ML estimates for possibly hypothetical materials (not simulated directly):

formula & space group & case & method & remark & result \\
\hline
Ba4F4PoSe & I4/mmm, No. 139 & (103) surface plane, from the bulk band edges & ML-HSE06 & - & ionization potential 3.65 eV \\
Hg0.6875Zn0.3125S/In0.125Ga0.875As on GaAs(001) & - & - & ML-HSE06+SOC & this method failed a lab check & hole barrier from the first layer into the second layer -0.79 eV \\
LaRh2Sb2 & P4/nmm & (100) surface & ML-r2SCAN+rVV10 & - & work function Φ 4.04 eV \\
non-crystalline Ge13Si14As23Se7S43 (at.%) & - & - & an ML model of a learned potential & - & density 2.88 g/cm3 \\
CrFe6Pt2Ru3Ti2 & P4/mmm, No. 123 & - & ML-r2SCAN & - & unscreened plasma frequency 3.28 eV \\
non-crystalline Ge5Si4Te41S50 (at.%) & - & - & ML-r2SCAN with HSE06's shift & a learned potential made the glass; this method failed a lab check & estimated Tauc gap 0.84 eV \\
SbY & P6_3/mmc, No. 194 & (10-10) surface plane & ML-r2SCAN & - & γ_surf 0.76 J/m² \\
In2MnS6Zr2 & P4, No. 75 & interstitial H, growth conditions giving the lowest defect formation energy & ML-r2SCAN with HSE06 band edges & further charges may be stable & ΔH_f (E_F = E_VBM + E_g/2) 1.27 eV \\
CaMgNiMoO6 & Fm-3m & - & ML-HSE06 & - & estimated E_gap 3.10 eV \\
tetragonal Ga2Te5(100) grown on monoclinic CaGa4O7(20-1), fit 2 & - & - & ML-r2SCAN+rVV10 with HSE06 band edges & - & hole barrier from the film into the substrate 1.67 eV \\
Ca2CdSe3 & Cc, No. 9 & (010) surface plane, from the bulk band edges & ML-r2SCAN+rVV10 & - & ionization potential 5.82 eV \\
B2Co5Nd2 & Cmcm, No. 63 & - & ML-PBEsol & - & shear modulus G 71 GPa \\